Estimates, from a fitted model

Each compound, then its ML-estimated fundamental gap [eV]
Cs1.5K1.5Ta2AsS11: 2.25
Mo0.5W0.5Br6: 1.59
AgGaSeTe0.99O0.01: 1.44
BaBi2Se4: 0.66
TlSe0.95S0.05: 0.82
Ga2Ag2GeS6: 2.73
Ga2CdSiS6: 3.42
Zr7Al3K3Se20: 1.75